## amorphous As61Al31Ta8 oxynitride with 8% N
ML-r2SCAN meta-GGA results
remark: a learned potential made the glass
ΔE_form: -2.25 eV per atom

## glassy Si₀.₉Sc₀.₁O₁.₀₄N₀.₆₁
ML-r2SCAN meta-GGA results
remark: a learned potential made the glass
ΔE_form: -2.20 eV per atom

## glassy S₄₁Ge₂₆Si₁₉As₉Se₅
ML-r2SCAN+D3 results
remark: a learned potential made the glass
ΔE_form: -0.28 eV per atom

## glassy Se₆₈S₁₃Te₁₀Ga₉
ML-r2SCAN+D3 results
remark: a learned potential made the glass
ΔE_form: -0.06 eV per atom

## glassy MgO/SrO-doped SiO₂ (14 mol% MgO and 5 mol% SrO)
ML-r2SCAN meta-GGA results
remark: a learned potential made the glass
ΔE_form: -2.93 eV per atom

## glassy Si₀.₆₃Mg₀.₃₇O₀.₈₇N₀.₅₁
ML-r2SCAN meta-GGA results
remark: a learned potential made the glass
ΔE_form: -2.18 eV per atom

## glassy Al₂O₃-doped Ga₂O₃ (13 mol% Al₂O₃)
ML-r2SCAN meta-GGA results
remark: a learned potential made the glass
ΔE_form: -2.36 eV per atom

## glassy Se₄₂Si₂₈Ga₂₁Ge₉
ML-r2SCAN+D3 results
remark: a learned potential made the glass
ΔE_form: -0.29 eV per atom

## glassy As₃₇Ge₃₅S₂₈
ML-r2SCAN+D3 results
remark: a learned potential made the glass
ΔE_form: -0.03 eV per atom

## amorphous Si96Sc4 oxynitride with 8% N
ML-r2SCAN meta-GGA results
remark: a learned potential made the glass
ΔE_form: -2.75 eV per atom

## amorphous Ta77As23 oxynitride with 32% N
ML-r2SCAN meta-GGA results
remark: a learned potential made the glass
ΔE_form: -2.04 eV per atom

## glassy SiO₂-Al₂O₃-TiO₂-MgO (molar ratio 60.4:9.9:17.6:12.1)
ML-r2SCAN meta-GGA results
remark: a learned potential made the glass
ΔE_form: -2.99 eV per atom

## amorphous Al45Sb37Y18 oxynitride with 23% N
ML-r2SCAN meta-GGA results
remark: a learned potential made the glass
ΔE_form: -2.27 eV per atom

## glassy As₄₆Ga₃₃Se₂₁
ML-r2SCAN+D3 results
remark: a learned potential made the glass
ΔE_form: -0.31 eV per atom

## glassy Te₈₂Sb₁₃Si₅
ML-r2SCAN+D3 results
remark: a learned potential made the glass
ΔE_form: 0.07 eV per atom

## glassy As₅₀Ge₂₄Se₁₃S₁₃
ML-r2SCAN+D3 results
remark: a learned potential made the glass
ΔE_form: 0.00 eV per atom

## glassy S₈₉Si₁₁
ML-r2SCAN+D3 results
remark: a learned potential made the glass
ΔE_form: -0.17 eV per atom

## amorphous Al51Si17La17Sc15 oxide
ML-r2SCAN meta-GGA results
remark: a learned potential made the glass
ΔE_form: -3.31 eV per atom

## amorphous Ti45Si32Mg23 oxide
ML-r2SCAN meta-GGA results
remark: a learned potential made the glass
ΔE_form: -2.97 eV per atom

## glassy Ta₀.₄₂Si₀.₃₆Ti₀.₂₂O₁.₁N₀.₇₄
ML-r2SCAN meta-GGA results
remark: a learned potential made the glass
ΔE_form: -2.12 eV per atom

## glassy Te₇₄Si₁₁S₉Sb₆
ML-r2SCAN+D3 results
remark: a learned potential made the glass
ΔE_form: 0.00 eV per atom

## amorphous Al48Sc42Si10 oxide
ML-r2SCAN meta-GGA results
remark: a learned potential made the glass
ΔE_form: -3.33 eV per atom

## glassy Se₅₃Te₃₁Ga₁₆
ML-r2SCAN+D3 results
remark: a learned potential made the glass
ΔE_form: -0.18 eV per atom

## glassy Si₀.₉₁Sc₀.₀₉O₁.₇N₀.₁₇
ML-r2SCAN meta-GGA results
remark: a learned potential made the glass
ΔE_form: -2.76 eV per atom